Bi3SbO7 (space group P-1), N on O's site
functional: ML-HSE06 hybrid DFT
remark: further charges may be stable
donor level (0/+) above Ev: 0.6 eV

monoclinic Cu₃PSSe₃ (space group Cm, No. 8), substitutional magnesium impurity at the copper site
functional: ML-r2SCAN with HSE06 band edges
remark: further charges may be stable
donor level (0/+) above Ev: 1.1 eV